Machine-learning estimates, not calculations

{"compound": "wurtzite gallium(III) nitride", "system": "migration of the niobium interstitial, q=+1", "method": "ML-predicted r²SCAN", "migration barrier [eV]": 1.51}
{"compound": "4H-carborundum", "space_group": "P63mc", "system": "Mo_C-P_Si complex", "method": "ML-estimated HSE", "remark": "shallow levels aren't counted", "(+/0) level relative to the valence band maximum [eV]": 2.55}
{"compound": "monoclinic HfO2", "space_group": "P21/c", "system": "La on Hf's site next to a vacancy of Hf", "method": "ML-HSE", "pair binding energy (La_Hf′ + v_Hf′′ → (La_Hf–v_Hf)′′′, > 0 is attractive) [eV]": 0.77}
{"compound": "wurtzite aluminium nitride", "system": "C_N-Zn_Al complex", "method": "estimated HSE", "pair binding energy (C_N^{×} + Zn_Al′ → (C_N–Zn_Al)′, > 0 is attractive) [eV]": 0.51}
{"compound": "θ-Al2O3", "space_group": "C2/m", "system": "Ga on Al's site next to K on Al's site", "method": "estimated HSE", "pair binding energy (Ga_Al^{×} + K_Al^{••} → (Ga_Al–K_Al)^{••}, > 0 is attractive) [eV]": 0.01}
{"compound": "monoclinic ZrO2", "space_group": "P21/c", "system": "Sn on Zr's site next to interstitial H", "method": "ML-estimated HSE", "pair binding energy (Sn_Zr^{×} + H_i′ → (Sn_Zr–H_i)′, > 0 is attractive) [eV]": 0.52}
{"compound": "HfZrO4 (hafnium zirconate)", "space_group": "Pc", "system": "Ga_Hf-P_O complex, an ordered alloy", "method": "estimated HSE", "remark": "shallow levels aren't counted", "(6+/4+) level relative to the valence band maximum [eV]": 1.33}
{"compound": "bixbyite indium sesquioxide", "system": "migration of the hydrogen interstitial, q=-1", "method": "ML-estimated r²SCAN", "migration barrier [eV]": 1.43}
{"compound": "beta-gallia", "system": "Mo_Ga-F_i complex", "method": "ML-estimated HSE", "pair binding energy (Mo_Ga^{••} + F_i^{×} → (Mo_Ga–F_i)^{••}, > 0 is attractive) [eV]": 1.18}